Values estimated by a neural network for materials that may not exist (not simulated directly):

Crystal	Functional	Remark	Valence offset (film less substrate) [eV]
R-3m Cs2O(0001) on 4H SiC(10-10)	ML-r2SCAN+rVV10 with HSE06 band edges	-	1.46
RbIO<sub>3</sub>(11-20) on Na<sub>2</sub>Se(110)	ML-r2SCAN+rVV10 with HSE06 band edges	-	-1.58
MgAl<sub>2</sub>O<sub>4</sub>(100) on CuGaSe<sub>2</sub>(101)	ML-r2SCAN+rVV10 with HSE06 band edges	-	-3.71
MgIn<sub>2</sub>S<sub>4</sub>(100) on BP(110)	ML-r2SCAN+rVV10 with HSE06 band edges	-	-1.43
BaZnF<sub>4</sub>(110) on Si(111)	ML-r2SCAN+rVV10 with HSE06 band edges	-	-4.38
R3m InSe(0001) on P2/c InTaO4(11-1)	ML-r2SCAN+rVV10 with HSE06 band edges	-	2.35
SrZnO<sub>2</sub>(001) on monoclinic ZrO<sub>2</sub>(11-1)	ML-r2SCAN+rVV10 with HSE06 band edges	-	0.30
OsSi(110) on ThSiO<sub>4</sub>(100)	ML-r2SCAN+rVV10 with HSE06 band edges	-	4.16
monoclinic ZrO<sub>2</sub>(110) on AlAs(110)	ML-r2SCAN+rVV10 with HSE06 band edges	-	-3.29
Pm-3m LaAlO3(110) on P-3m1 SrMg2Sb2(0001)	ML-r2SCAN+rVV10 with HSE06 band edges	-	-3.86
Fm-3m MgS(100) on P21/c TaON(111)	ML-r2SCAN+rVV10 with HSE06 band edges	-	0.74
Te<sub>2</sub>O<sub>5</sub>(001) on cubic CdSe(110)	ML-r2SCAN+rVV10 with HSE06 band edges	-	-2.27
AlP(110) on NbFeSb(100), coincidence cell 3	ML-r2SCAN+rVV10 with HSE06 band edges	-	-0.68
PrSF(001) on SrCaSi(100)	ML-r2SCAN+rVV10 with HSE06 band edges	4f levels left out	-2.39
Sr<sub>2</sub>NI(10-11) on monoclinic BiVO<sub>4</sub>(11-1), coincidence cell 2	ML-r2SCAN+rVV10 with HSE06 band edges	-	1.95
CoF<sub>2</sub>(100) on tetragonal BaTiO<sub>3</sub>(210)	ML-r2SCAN+rVV10 with HSE06 band edges	-	-0.38
RuP<sub>2</sub>(010) on hexagonal GaN(0001)A	ML-r2SCAN+rVV10 with HSE06 band edges	-	1.28
Ga<sub>2</sub>Te<sub>5</sub>(100) on Sr<sub>2</sub>TiO<sub>4</sub>(001)	ML-r2SCAN+rVV10 with HSE06 band edges	-	-0.44
P42/mnm MgF2(100) on P21 HfZrO4(001) [ferroelectric hafnia (100)]	ML-r2SCAN+rVV10 with HSE06 band edges	-	-2.72
MgSe(100) on CuInS<sub>2</sub>(110)	ML-r2SCAN+rVV10 with HSE06 band edges	-	-0.67
HgCdTe<sub>2</sub>(100) [zincblende (110)] on WS<sub>2</sub>(0001)	ML-r2SCAN+rVV10 with HSE06 band edges	-	0.26
Bi<sub>2</sub>Se<sub>3</sub>(0001) on BaTe<sub>2</sub>(112)	ML-r2SCAN+rVV10 with HSE06 band edges	-	-1.06
Li<sub>3</sub>PO<sub>4</sub>(100) on B(10-11)	ML-r2SCAN+rVV10 with HSE06 band edges	-	-4.65
LaCuO<sub>2</sub>(01-12) on ZnP<sub>2</sub>(001)	ML-r2SCAN+rVV10 with HSE06 band edges	-	-1.12
Ibam Ba2ZnSb2(110) on F-43m GaAs(110)	ML-r2SCAN+rVV10 with HSE06 band edges	-	0.82
RbDyO<sub>2</sub>(0001) on PbTe(111)	ML-r2SCAN+rVV10 with HSE06 band edges	4f levels left out	-0.91
CuInS<sub>2</sub>(110) on AuBr(001), coincidence cell 2	ML-r2SCAN+rVV10 with HSE06 band edges	-	0.25
As<sub>2</sub>Te<sub>3</sub>(201) on Sb<sub>2</sub>S<sub>3</sub>(100)	ML-r2SCAN+rVV10 with HSE06 band edges	-	0.68
LaOCl(001) on HfS<sub>3</sub>(001)	ML-r2SCAN+rVV10 with HSE06 band edges	-	-1.27
Na<sub>2</sub>Se(111) on Bi<sub>2</sub>Se<sub>3</sub>O<sub>10</sub>(100)	ML-r2SCAN+rVV10 with HSE06 band edges	-	2.50
CuBSe<sub>2</sub>(101) on Ge(111)	ML-r2SCAN+rVV10 with HSE06 band edges	-	-0.76
Fd-3m Si(100) on Fm-3m LuN(100)	ML-r2SCAN+rVV10 with HSE06 band edges	-	0.57